- TiScSiP (P4/nmm): ML-r²SCAN (ρλ)_max (worst transport axis) 34.7 ×10⁻¹⁶ Ω m²
- Y9Al10Ni (P4222): ML-r²SCAN −ε1/ε2 at 633 nm 0.06
- Al4HfS8 (P2/m): ML-r²SCAN mean phonon frequency 261 cm⁻¹
- LaY5Mg5GaNi2 (P4/mmm): ML-r²SCAN unscreened free-electron (Drude) plasma energy 2.85 eV